Estimated by a model fitted to DFT

{"formula": "film of TbMg(100) (Pm-3m) on Sr3Sn2O7(100) (Cmcm)", "xc": "ML-predicted r²SCAN+rVV10", "remark": "this method failed a lab check: work of separation", "W_sep [J/m^2]": 1.64}